triclinic C10H12FeN6O2AlS4 [P-1, No. 2] by ML-r²SCAN+rVV10 → hole mass 10.9 m_0
monoclinic KTlIn2I4 (potassium thallium indium iodide) [P2/m, No. 10] by ML-r²SCAN+rVV10 → hole mass 0.38 m_0
triclinic C12H14Mo2O5 [P-1, No. 2] by ML-r²SCAN+rVV10 → hole mass 16.6 m_0
tetragonal CeHfO4 (cerium hafnium oxide) [I41/a, No. 88] by ML-DFT-r2SCAN → hole mass 2.40 m_0
monoclinic F12GaPo2Sc [P21, No. 4] by ML-DFT-r2SCAN → hole mass 3.6 m_0
trigonal CRbS [P-31c, No. 163] by ML-DFT-r2SCAN → hole mass 2.30 m_0
triclinic Cu2HfI6 (copper hafnium iodide) [P-1, No. 2] by ML-r²SCAN+rVV10 → hole mass 1.65 m_0
Li5NbO5 [C2/m] by ML-DFT-r2SCAN → hole mass 2.15 m_0